Bi₂MnO₄(211) surface (P2/m, #10) by ML-r2SCAN+U => ionization potential 4.11 eV
CuLa₂ (C2/m, #12) by ML-r2SCAN => predicted band gap 0.00 eV
AlS₆Y₃ (P3m1, #156) by ML-HSE06 => electronic permittivity 5.16
Ni dissolved in Ru at 600 K by ML-r2SCAN => free energy of segregation to grain boundaries -0.38 eV
β-Al0.25In0.25Ga1.5O3/β-Al1.5In0.5O3 on β-AlGaO3(001) by an ML model of a dielectric-dependent hybrid+SOC (remark: this method failed a lab check) => electron barrier from the first layer into the second 0.78 eV
NiSi(210) (MnP structure)/Ni(111) interface by ML-r2SCAN+rVV10 (remark: this method failed a lab check) => work of separation 3.78 J/m²
B₂Fe₅Ge (I4/mcm, #140) by ML-r2SCAN => plasma frequency 3.42 eV
Al(111) on LiTaO3(10−10) (lithium niobate structure) by ML-r2SCAN+rVV10 (remark: this method failed a lab check) => work of separation 1.04 J/m²
P₄Sn₃ (P4̄3m, #215) by ML-DD-RSH-CAM with spin-orbit coupling => predicted band gap 1.16 eV
cubic Na₂S(111) covered by cubic LiBr(100) by ML-r2SCAN+rVV10 with HSE06 band edges => valence offset (film less substrate) -1.66 eV
rhombohedral AlF₃(101̄1) deposited on ZnIn₂O₄(100) (Fd3̄m) by ML-r2SCAN+rVV10 (remark: this method failed a lab check) => work of separation 1.66 J/m²
Cu₈FeO₁₂Si₃ (P1̄, #2) by ML-r2SCAN => electron effective mass 1.72 m_e
HgSe₂Tl₂ (Pbam, #55), neutral Tl vacancy, Tl-rich by ML-r2SCAN+rVV10 => formation energy 1.37 eV
Ba2AgF8 (Immm) by ML-HSE06 => electronic permittivity 2.75
NaSbO₃/LaScO₃ heterostructure, (001) orientation, at the in-plane lattice constant of La₀.₅Y₀.₅AlO₃ by an ML model of a dielectric-dependent hybrid+SOC (remark: this method failed a lab check) => electron barrier from the first layer into the second 3.31 eV
tetragonal ZnCN₂(110) covered by rhombohedral CuGaO₂(011̄2) by ML-r2SCAN+rVV10 with HSE06 band edges => valence offset (film less substrate) 1.24 eV